These calculated values have been blurred a little, so none is exact

zinc-blende boron arsenide, beryllium–beryllium defect pair (Be_B–Be_B); approximate HSE06; binding energy (positive if they attract) (Be_B(-1) + Be_B(-1) + 2 h⁺ → Be_B–Be_B(0)): -0.03 eV
gallium(III) nitride (GaN), silicon–fluorine defect pair (Si_Ga–Fᵢ); approximate HSE06 (remark: F_i can rearrange into a lower defect); binding energy (positive if they attract) (between neutral defects): 2.88 eV
sinoite (disilicon dinitride oxide), oxygen–vacancy defect pair (O_N–v_Si); approximate HSE06 (remark: O_N–v_Si(-3) may not be converged; O_N–v_Si can rearrange into a lower defect); transition level above valence band (-2/-3): 3.58 eV
IGZO (InGaZnO₄) [P2/m, monoclinic], nitrogen–silicon defect pair (N_O–Si_Ga), atomically ordered alloy; approximate HSE06; transition level above valence band (+2/+1): 0.93 eV
β-silicon nitride [P6₃/m, hexagonal], oxygen–vacancy defect pair (O_N–v_N); approximate HSE06 (remark: O_N–v_N(-2) has rearranged away from the named sites); transition level above valence band (-1/-2): 4.03 eV
4H-silicon carbide, arsenic–fluorine defect pair (As_Si–F_C); approximate HSE06; binding energy (positive if they attract) (As_Si(+1) + F_C(+1) → As_Si–F_C(+2)): 0.96 eV
alpha-quartz SiO2 [P3221], interstitial O next to interstitial O; approximate HSE06 (remark: O_i–O_i(-3) is lower with its parts further apart; O_i–O_i(-3) may not be converged); binding energy (positive if they attract) (O_i(-2) + O_i(-1) → O_i–O_i(-3)): -1.96 eV
2H-tungsten diselenide, phosphorus–vacancy defect pair (P_Se–v_Se); approximate HSE06 (remark: P_Se–v_Se(-2) has its parts in two layers); binding energy (positive if they attract) (Fermi level at the conduction band's bottom): -0.3 eV
monoclinic hafnium dioxide, sulfur–tin defect pair (S_O–Sn_Hf); approximate HSE06 (remark: a level of S_O–Sn_Hf may be missing); transition level above valence band (+2/0): 2.01 eV
CuAu-I ordered In₀.₅Ga₀.₅As, silicon–vacancy defect pair (Si_Ga–v_Ga), atomically ordered alloy; approximate HSE06 (remark: Si_Ga–v_Ga(-2) can rearrange into a lower defect; Si_Ga–v_Ga can rearrange into a lower defect; v_Ga can rearrange into a lower defect); binding energy (positive if they attract) (Si_Ga(+1) + v_Ga(-3) → Si_Ga–v_Ga(-2)): 0.62 eV
corundum aluminium oxide, Fᵢ diffusion, q = -1; approximate r2SCAN; migration barrier (in all three dimensions): 1.94 eV
rhombohedral LaAlO3 [R-3c], Ca on La's site next to Ca on La's site; approximate HSE06; transition level above valence band (+1/0): 0.1 eV